Ta2Pd9Ge (P4/mmm) was studied in ML-r2SCAN, where its absorption cross section per particle volume (C_abs/V) for a small sphere immersed in water, 700 to 1350 nm equals 2.89 μm²/μm³.